ML-DFT-r2SCAN gives Nb3V2Mo2 (R-3m) a bulk modulus K of 190 GPa.
ML-DFT-r2SCAN gives BiCdF6 (P-31c) a bulk modulus K of 17.6 GPa.